Compound  Symmetry  Case  Method  Surface energy σ [J m-2]
Sc2SbN  P63/mmc  (0001) surface  ML-DFT-r2SCAN  1.15
Sc4TiRu5 (112)  P4/mmm  -  ML-DFT-r2SCAN  2.21
Sc2ZrGe5S (001)  Pmmn  -  ML-DFT-r2SCAN  0.50
Ti3As (001)  C2  -  ML-DFT-PBEsol  1.97
Li7W12S16 (1-10)  P1  -  ML-DFT-r2SCAN  0.59
CaLa2GeSe2 (010)  Cmcm  -  ML-r2SCAN+rVV10  0.56
Ti7Mn4Ge5  I-4  (102) surface  ML-DFT-PBEsol  2.23
Li2O2  P21/c  (10-2) surface  ML-DFT-r2SCAN  0.63
ZrCu5Si3 (021)  Cmcm  -  ML-DFT-r2SCAN  1.44
NaSbO2(OH)2 (001)  C2/m  -  ML-r2SCAN+rVV10  0.44
Na3AlS3  C2/c  (110) surface  ML-DFT-r2SCAN  0.35
Sc2RuZn3  R-3m  (11-20) surface  ML-DFT-r2SCAN  1.60